# Approximate values from a learned model for real and hypothetical materials (not simulated directly)

When F11In2MgMn3 (R-3) is calculated with ML-r²SCAN+U, the log moment slope with log volume is 0.03. We ran ML-r²SCAN on CuHf2O5 (C2/c) and found that its log moment slope with log volume is 0.08.